Estimated by a model fitted to DFT

| formula | space group | case | method | result |
|---|---|---|---|---|
| InGaZnO4 | P2/m | Al_Zn-Ge_Ga pair, an ordered alloy | surrogate HSE06 | binding energy of the pair in charge state +2 -0.36 eV |
| wurtzite ZnO | - | H_i interstitial beside a Be_i interstitial | ML-HSE06 | binding energy (positive if they attract) (Be_i(+2) + H_i(+1) → Be_i–H_i(+3)) -0.84 eV |
| zinc-blende GaAs | - | gallium vacancy beside titanium replacing a gallium atom | ML-HSE06 | binding energy when E_F lies at mid-gap 0.91 eV |
| 4H-SiC | - | extra, interstitial Cr atom beside Cl substituting for C | surrogate HSE06 | stabilization energy of the pair in Cl_C(+2) + Cr_i(+1) → Cl_C–Cr_i(+3) 0.09 eV |
| hexagonal BN | - | N_B-Si_B complex | surrogate HSE06 | binding energy (positive if they attract) (Fermi level at the conduction band's bottom) 1.02 eV |
| silicon | - | Au in place of one Si atom next to an extra, interstitial N atom | ML-predicted HSE06 | binding energy at E_F = the conduction band's bottom 1.13 eV |
| wurtzite GaN | P63mc | one Hf atom in place of a host Ga atom in the first coordination shell of the Fe-on-Ga substitution | ML-predicted HSE06 | reaction energy gain for Fe_Ga(0) + Hf_Ga(+1) → Fe_Ga–Hf_Ga(+1) 0.09 eV |
| monoclinic Ga2O3 | - | first-neighbour pair formed by an interstitial Li atom and the Si-on-Ga substitution | ML-estimated HSE06 | neutral complex dissociation energy -0.36 eV |